- K₃Ge(OH)S₃·H₂O [P1̄], Al-on-Ge substitution (AlGe): ML-r²SCAN with HSE06 band edges (remark: further charges may be stable) transition level ε(0/−) measured from the VBM 1.6 eV